Surrogate-model predictions

Compound	Theory	Remark	Work of separation [J/m²]
Ibam SiS2(110) on Cm InGa3N4(010) [wurtzite (11-20)]	estimated r2SCAN+rVV10	-	0.33
fcc Pt(110)/fcc Cu(110)	estimated r2SCAN+rVV10	-	4.03
R-3c Fe2O3(0001) on Immm K2PtS2(001)	estimated r2SCAN+rVV10	-	0.99
half-Heusler DyNiSb(110)/monoclinic Sr2B2O5(001)	estimated r2SCAN+rVV10	-	1.02
tetragonal AgInS2(110)/rhombohedral LiRhO2(10-14)	estimated r2SCAN+rVV10	-	1.24
Pt3Sn(111) bonded to Li-ended LiAlO2(101)	estimated r2SCAN+rVV10	this method failed a lab check: a work of adhesion's change between two substrates	0.76
CoAl(110) bonded to PtCoO2(01−12)	estimated r2SCAN+rVV10	this method has passed no lab check, and failed one on pairs that react	2.89
monoclinic Zn2V2O7(021)/monoclinic PaOBr3(10-1)	estimated r2SCAN+rVV10	-	0.24
hexagonal TiSe(10-10)/NaCl-type ThGe(100)	estimated r2SCAN+rVV10	-	0.98
Mo(110) bonded to baddeleyite-structured ZrO2(111)	estimated r2SCAN+rVV10	this method failed a lab check: a work of adhesion's change between two substrates	1.8
L12 NbRh3(111)/tetragonal NbPd3(112)	estimated r2SCAN+rVV10	-	4.97
Ta(110) bonded to Si-ended CoSi(111)	estimated r2SCAN+rVV10	this method has passed no lab check, and failed one on pairs that react	4.75
hexagonal ScTe(10-11)/fcc Al(100)	estimated r2SCAN+rVV10	-	1.68
trigonal CaMg2Bi2(10-11)/trigonal MgBe2N2(10-11)	estimated r2SCAN+rVV10	-	0.47
cubic PdCu3(100)/rhombohedral MnTiO3(0001)	estimated r2SCAN+rVV10	this method failed a lab check: work of separation	1.37
trigonal Tm2O2S(0001)/orthorhombic SrCaSi(001)	estimated r2SCAN+rVV10	-	1.13